Estimates, from a fitted model

Each compound, then its ML-estimated volume per atom V₀ [Å³]
KH2C6S4O2I4: 22.7
Cd2O19Re4Sc2: 16.55
In2Sb2Cs16C4S7N2: 36.0
Co7Sb2H9C2: 8.95
Co2F2OSe2Sr2: 16.99
K3Se3Si: 30.9
Rb2CaCr2O8: 16.55
BiMo2O9Sm: 14.65
ZrBr3.0685Cl0.1615 [#193]: 31.5
Ge2H6Ni3O19Se3: 10.40
Cu4KSbSe4: 21.9
K2O11ScY5: 14.66
B10Fe29Lu3Si4 [#129]: 11.01
Cu0.9Ni0.1H2: 7.50
Cu2H6O16P4Sr: 10.37
CaTeRhO6: 12.78
CoH6NO5Sn [#31]: 8.57
N2H5ClS4: 14.48
K4Ba2Cl5O10: 20.1
Co5Ge6RuY: 14.09
Cr2O2F3: 10.96
IrMo2O9Tb: 14.40
MgPdTm: 21.0
Gd14HMn5O28Ti: 13.45
AgF2NbO2 [#4]: 13.29
Cs3Sb0.4Bi1.6Cl9: 33.4
Ag3SIO4: 17.05
FMnRhS: 14.73
CrSnP6H24C6Se12: 15.74
CuBAs5: 19.28
CF2I2O2Se2: 23.1
V0.96N0.04: 13.40